## AlSb, Si_Al defect
ML-HSE06 hybrid DFT results
remark: further charges may be stable
donor level (+1/0) above Ev: 1.5 eV